{"formula": "monoclinic Ti5NbZn4Tc2N4", "sg": "C2, no. 5", "xc": "ML-r2SCAN", "states at Fermi level [per eV per atom]": 0.404}
{"formula": "Pd7SnAl2", "sg": "I4/mmm", "xc": "ML-r2SCAN", "lowest plasmon [eV]": 14.4}